Machine-learning estimates, not calculations

According to estimated r2SCAN+rVV10, ZrGe₂(010) grown on LaCuO₃(112̄0) has an ideal work of separation of 4.42 J m⁻².

According to estimated r2SCAN+rVV10, P-3m1 AgScSe2(10-10) on Fm-3m LiI(110) has an ideal work of separation of 0.41 J m⁻².

At the estimated r2SCAN+rVV10 level, Li(111) grown on MoP(101̄1) shows an ideal work of separation of 2.51 J m⁻².

According to estimated r2SCAN+rVV10, I4/mmm Pt2Si(101) on Pm-3m LaSn3(100) has an ideal work of separation of 2.46 J m⁻².

According to estimated r2SCAN+rVV10, R32 Ni3Se2(10-11) on P4/nmm TaMoN(001) has an ideal work of separation of 1.45 J m⁻².

At the estimated r2SCAN+rVV10 level, α-W(111) grown on Zr₂InN(0001) shows an ideal work of separation of 4.11 J m⁻².

At the estimated r2SCAN+rVV10 level, Ru(0001) grown on Co₂MnSn(110) shows an ideal work of separation of 4.53 J m⁻².

At the estimated r2SCAN+rVV10 level, P3121 Se(10-10) on R-3m NaN3(11-20) shows an ideal work of separation of 0.22 J m⁻².

At the estimated r2SCAN+rVV10 level, SbI₃(0001) grown on Cu₂CdSiS₄(010) shows an ideal work of separation of 0.25 J m⁻².

According to estimated r2SCAN+rVV10, YbSi₂(101̄1) grown on BiGaO₃(001) (remark: this method failed a lab check: work of separation) has an ideal work of separation of 1.14 J m⁻².

At the estimated r2SCAN+rVV10 level, Co₂FeAl(111) grown on CoPt(100) shows an ideal work of separation of 4.04 J m⁻².

At the estimated r2SCAN+rVV10 level, BaAg₅(0001) grown on CaSnF₆(112̄0) (remark: this method failed a lab check: work of separation) shows an ideal work of separation of 0.83 J m⁻².

According to estimated r2SCAN+rVV10, Nb₅Se₄(100) grown on Ni₂In₃(101̄0) has an ideal work of separation of 0.94 J m⁻².

At the estimated r2SCAN+rVV10 level, Ir(110) grown on Nb₃Ge(110) shows an ideal work of separation of 6.26 J m⁻².

At the estimated r2SCAN+rVV10 level, P4/nmm TmOI(001) on R-3m CdCN2(11-20) shows an ideal work of separation of 0.29 J m⁻².

According to estimated r2SCAN+rVV10, MoC(101̄0) grown on SrHg(111) has an ideal work of separation of 2.03 J m⁻².

At the estimated r2SCAN+rVV10 level, trigonal GeO₂(011̄1) grown on CaWO₄(112) shows an ideal work of separation of 1.16 J m⁻².

At the estimated r2SCAN+rVV10 level, Ti₂GaC(0001) grown on Ti₅Se₄(110) shows an ideal work of separation of 2.59 J m⁻².

At the estimated r2SCAN+rVV10 level, Pb(111) on TiAl-terminated Ti₃AlN(001) (remark: this method has passed no lab check, and failed one on pairs that react) shows an ideal work of separation of 1.64 J m⁻².

At the estimated r2SCAN+rVV10 level, Hf(0001) on YF3(010) (β-YF3 structure) (remark: this method failed a lab check: a work of adhesion's change between two substrates) shows an ideal work of separation of 0.8 J m⁻².

According to estimated r2SCAN+rVV10, La(111) on baddeleyite-structured ZrO₂(001) (remark: this method failed a lab check: a work of adhesion's change between two substrates) has an ideal work of separation of 1.87 J m⁻².

According to estimated r2SCAN+rVV10, P-62m Pd2Ge(11-21) on P42/mnm MnF2(101) (remark: this method failed a lab check: work of separation) has an ideal work of separation of 0.67 J m⁻².

At the estimated r2SCAN+rVV10 level, Cr₃C(010) grown on Sn(100) shows an ideal work of separation of 3.56 J m⁻².

At the estimated r2SCAN+rVV10 level, LaCuOSe(102) grown on BaZrO₃(110) shows an ideal work of separation of 1.28 J m⁻².

According to estimated r2SCAN+rVV10, TaB₂(101̄2) grown on Ba₂Bi₂O₅(100) (remark: this method failed a lab check: work of separation) has an ideal work of separation of 1.94 J m⁻².

According to estimated r2SCAN+rVV10, Hf₃Ge₂(100) grown on Pt(100) has an ideal work of separation of 5.61 J m⁻².

At the estimated r2SCAN+rVV10 level, Cs(100) grown on RuAl(110) shows an ideal work of separation of 1.17 J m⁻².

At the estimated r2SCAN+rVV10 level, Nb(100) grown on TiRu(110) shows an ideal work of separation of 4.1 J m⁻².

At the estimated r2SCAN+rVV10 level, TiAl(001) grown on YbSi₂(112̄0) shows an ideal work of separation of 3.16 J m⁻².

At the estimated r2SCAN+rVV10 level, Os(0001) grown on TiSi(110) shows an ideal work of separation of 4.28 J m⁻².

According to estimated r2SCAN+rVV10, Na₂PtO₂(011) grown on Sc₂S₃(001) has an ideal work of separation of 0.98 J m⁻².

According to estimated r2SCAN+rVV10, Pd(111) grown on β-MoTe₂(001) has an ideal work of separation of 1.73 J m⁻².